Estimates, from a fitted model

# ML-estimated incompressibility [GPa]; ML-estimated formation enthalpy per atom [eV/atom]; ML-estimated atomic volume [Å³ per atom]
Cd$_{0.6}$Co$_{0.4}$S$_{1.33}$ [#227]: 75 -0.58 19.90
Ba$_{2}$GaCu$_{2}$SeF$_{15}$: 35.1 -2.7 14.13
Pb$_{3}$MgTa$_{2}$O$_{9}$: 111 -2.4 13.38
SrRu$_{4}$Sc$_{12}$ [#204]: 72 -0.37 22.1
B$_{12}$Te: 150 -0.13 8.92
TiAu$_{3}$: 165 -0.33 16.50
Rh$_{3}$OsO$_{7}$: 244 -1.0 10.60
AuCuS2: 53 -0.16 18.50
EuAsNiF: 73 -2.0 16.99
BiOCl$_{0.24}$I$_{0.76}$: 40.9 -1.1 23.1
PCu$_{2}$Ge$_{2}$: 97 -0.07 15.91
Eu2Si3Fe3O12: 127 -2.8 11.86
FeNiSe: 77 -0.27 14.54
NiH$_{2}$CrO$_{5}$: 56 -1.4 10.32
Cr$_{2.56}$Mg$_{0.44}$O$_{4}$: 202 -2.5 10.24
Rb$_{2}$Zn(SiO$_{3}$)$_{2}$: 53 -2.7 15.40
Na$_{4}$CoN$_{2}$O$_{8}$: 39.6 -1.2 11.85
BP$_{0.6}$As$_{0.4}$: 163 -0.42 12.44
La$_{2}$C$_{2.9165}$Te$_{0.0295}$: 90 -0.37 17.39
Sm$_{2}$Al$_{2}$MoCl$_{2}$O$_{8}$: 84 -3.0 15.21
Mn$_{0.48}$Sb$_{0.52}$O$_{2}$: 148 -1.8 11.16
Sc$_{5}$P$_{3}$O$_{15}$: 144 -3.4 11.29
GeZn$_{2}$: 71 -0.04 17.98
Mo$_{0.94}$N$_{0.06}$: 279 -0.02 14.94